Machine-learning estimates, not calculations

Within estimated r²SCAN+rVV10, Fd-3m Ti2C(111) on P63mc GaN(10-10) (remark: this method failed a lab check: work of separation) is found to have a W_sep of 4.1 J/m2.

Within estimated r²SCAN+rVV10, Tl(0001) in contact with LaGaO3(100) (remark: this method failed a lab check: a work of adhesion's change between two substrates) is found to have a W_sep of 0.6 J/m2.

Within estimated r²SCAN+rVV10, Cmcm HfTe5(010) on P-1 In4Sn3O12(001) (remark: this method failed a lab check: work of separation) is found to have a W_sep of 0.3 J/m2.

Within estimated r²SCAN+rVV10, Pm-3m BaMoO3(111) on Fm-3m Co(111) is found to have a W_sep of 3.1 J/m2.

Within estimated r²SCAN+rVV10, the Zr(0001) (P63/mmc)/Co2MnSi(110) (Fm-3m) interface is found to have a W_sep of 4.3 J/m2.

Within estimated r²SCAN+rVV10, the Sc3InN(100) (Pm-3m)/Bi2Te2S(0001) (R-3m) interface (remark: this method failed a lab check: work of separation) is found to have a W_sep of 1.8 J/m2.

Bi(0001) in contact with Ca-ended CaTiO3(010) was studied in estimated r²SCAN+rVV10 (remark: this method failed a lab check: a work of adhesion's change between two substrates), where its W_sep equals 0.4 J/m2.

Within estimated r²SCAN+rVV10, the MnF2(100) (P42/mnm)/Ag2O(100) (Pn-3m) interface is found to have a W_sep of 1 J/m2.

the FePt(101) (P4/mmm)/Ni2Ge(100) (Pnma) interface was studied in estimated r²SCAN+rVV10, where its W_sep equals 3 J/m2.

the CuAlSe2(101) (I-42d)/Nb2O5(111) (C2/c) interface was studied in estimated r²SCAN+rVV10, where its W_sep equals 0.5 J/m2.

Within estimated r²SCAN+rVV10, the Ta3B2(110) (P4/mbm)/BiF3(010) (Pnma) interface (remark: this method failed a lab check: work of separation) is found to have a W_sep of 2 J/m2.

Within estimated r²SCAN+rVV10, the SiTe2(0001) (P-3m1)/SrSe(100) (Fm-3m) interface (remark: this method failed a lab check: work of separation) is found to have a W_sep of 0.3 J/m2.

the Al(110) (Fm-3m)/CaSnO3(001) (Pnma) interface was studied in estimated r²SCAN+rVV10 (remark: this method failed a lab check: work of separation), where its W_sep equals 2.5 J/m2.

Within estimated r²SCAN+rVV10, I41md NbP(101) on R-3m Pt3Te4(0001) is found to have a W_sep of 1.1 J/m2.

the ErSb(100) (Fm-3m)/CuAu(110) (P4/mmm) interface was studied in estimated r²SCAN+rVV10, where its W_sep equals 1.8 J/m2.

Pnma Ir2Si(100) on Pm-3m YMg(110) was studied in estimated r²SCAN+rVV10, where its W_sep equals 4.3 J/m2.

Within estimated r²SCAN+rVV10, the CoB(110) (Pnma)/CoGa(110) (Pm-3m) interface is found to have a W_sep of 4 J/m2.

Within estimated r²SCAN+rVV10, Pnma SrZrO3(101) on F-43m CdS(100) is found to have a W_sep of 1.1 J/m2.

Within estimated r²SCAN+rVV10, the Ta3B2(100) (P4/mbm)/MgPd(100) (Pm-3m) interface is found to have a W_sep of 4.6 J/m2.

Within estimated r²SCAN+rVV10, the Pd3Sn(111) (Pm-3m)/NbIr(101) (P4/mmm) interface is found to have a W_sep of 3.9 J/m2.

Within estimated r²SCAN+rVV10, the YNi2(110) (Fd-3m)/FeCo(110) (Pm-3m) interface is found to have a W_sep of 3.9 J/m2.

Within estimated r²SCAN+rVV10, the AgCl(100) (Fm-3m)/ScVO4(101) (I41/amd) interface is found to have a W_sep of 0.6 J/m2.

the Nb3Pt(110) (Pm-3n)/GeTe(110) (Fm-3m) interface was studied in estimated r²SCAN+rVV10 (remark: this method failed a lab check: work of separation), where its W_sep equals 3 J/m2.

the BaMoO3(110) (Pm-3m)/P2O5(100) (Pnma) interface was studied in estimated r²SCAN+rVV10 (remark: this method failed a lab check: work of separation), where its W_sep equals 1.1 J/m2.